Task: estimate the ML model of a dielectric-dependent hybrid + SOC result for β-Al₀.₂₅In₀.₅Ga₁.₂₅O₃/β-Ga₁.₂₅Al₀.₇₅O₃, coherently strained to (010)-oriented β-In₀.₅Ga₁.₅O₃ (remark: this method failed a lab check).
Answer: hole barrier from the first layer into the second 0.04 eV

Q: What does an ML model of a dielectric-dependent hybrid + SOC give for β-Ga₂O₃/β-AlGa₀.₇₅In₀.₂₅O₃, coherently strained to (010)-oriented β-Al₁.₅In₀.₂₅Ga₀.₂₅O₃ (remark: this method failed a lab check)?
A: The hole barrier from the first layer into the second is 0.07 eV.

Task: estimate the ML model of a dielectric-dependent hybrid + SOC result for LaSc₀.₇₅Al₀.₂₅O₃/Pb₀.₅Sr₀.₅ZrO₃, coherently strained to (001)-oriented Sr₀.₅Pb₀.₅Hf₀.₇₅Ge₀.₂₅O₃ (remark: this method failed a lab check).
Answer: hole barrier from the first layer into the second -0.85 eV

Task: estimate the ML model of a dielectric-dependent hybrid + SOC result for PbZr0.25Sn0.75O3/Ba0.5Ca0.5Zr0.25Hf0.75O3 on PbHfO3(001) (remark: this method failed a lab check).
Answer: hole barrier from the first layer into the second 0.99 eV

Q: What does an ML model of a dielectric-dependent hybrid + SOC give for PbTi₀.₂₅Zr₀.₇₅O₃/SrTi₀.₂₅Zr₀.₇₅O₃, coherently strained to (001)-oriented LaInO₃ (remark: this method failed a lab check)?
A: The hole barrier from the first layer into the second is 1.03 eV.

Task: estimate the ML model of a dielectric-dependent hybrid + SOC result for KNbO3/KTa0.25Nb0.75O3 on SrTiO3(001) (remark: this method failed a lab check).
Answer: hole barrier from the first layer into the second 0.05 eV

Q: What does an ML model of a dielectric-dependent hybrid + SOC give for PbTiO₃/PbSnO₃, coherently strained to (001)-oriented PrScO₃ (remark: this method failed a lab check)?
A: The hole barrier from the first layer into the second is 0.55 eV.

Q: What does an ML model of a dielectric-dependent hybrid + SOC give for BiScO₃/AgTaO₃, coherently strained to (001)-oriented PbHfO₃ (remark: this method failed a lab check)?
A: The hole barrier from the first layer into the second is 0.04 eV.

Task: estimate the ML model of a dielectric-dependent hybrid + SOC result for KNb₀.₂₅Ta₀.₇₅O₃/Na₀.₅K₀.₅NbO₃, coherently strained to (001)-oriented La₀.₅Bi₀.₅Al₀.₇₅Sc₀.₂₅O₃ (remark: this method failed a lab check).
Answer: hole barrier from the first layer into the second -0.14 eV

Q: What does an ML model of a dielectric-dependent hybrid + SOC give for SrSnO₃/NaTaO₃, coherently strained to (001)-oriented KTaO₃ (remark: this method failed a lab check)?
A: The hole barrier from the first layer into the second is -0.47 eV.

Q: What does an ML model of a dielectric-dependent hybrid + SOC give for β-Al₀.₂₅In₀.₂₅Ga₁.₅O₃/β-Ga₁.₅Al₀.₅O₃, coherently strained to (010)-oriented β-Al₀.₂₅Ga₁.₇₅O₃ (remark: this method failed a lab check)?
A: The hole barrier from the first layer into the second is -0.04 eV.

Task: estimate the ML model of a dielectric-dependent hybrid + SOC result for NaTaO₃/KNbO₃, coherently strained to (001)-oriented LaScO₃ (remark: this method failed a lab check).
Answer: hole barrier from the first layer into the second -0.19 eV

Task: estimate the ML model of a dielectric-dependent hybrid + SOC result for PbTiO₃/Sr₀.₅Ba₀.₅ZrO₃, coherently strained to (001)-oriented K₀.₅Ag₀.₅Ta₀.₇₅Sb₀.₂₅O₃ (remark: this method failed a lab check).
Answer: hole barrier from the first layer into the second 1.47 eV

Task: estimate the ML model of a dielectric-dependent hybrid + SOC result for SrHfO₃/KNb₀.₇₅Ta₀.₂₅O₃, coherently strained to (001)-oriented SrZr₀.₅Hf₀.₅O₃ (remark: this method failed a lab check).
Answer: hole barrier from the first layer into the second -0.71 eV

Task: estimate the ML model of a dielectric-dependent hybrid + SOC result for PbTiO3/BiAl0.25Sc0.75O3 on AgTaO3(001) (remark: this method failed a lab check).
Answer: hole barrier from the first layer into the second 0.15 eV

Task: estimate the ML model of a dielectric-dependent hybrid + SOC result for LaSc0.5In0.5O3/Ba0.5Pb0.5Hf0.25Ti0.75O3 on BaHf0.25Zr0.75O3(001) (remark: this method failed a lab check).
Answer: hole barrier from the first layer into the second -0.56 eV